Surrogate-model predictions

tetragonal SrAu2O4(112) covered by tetragonal Zr2Si(101) by surrogate r2SCAN+rVV10 (remark: this method failed a lab check: work of separation) → work of separation 5.66 J/m²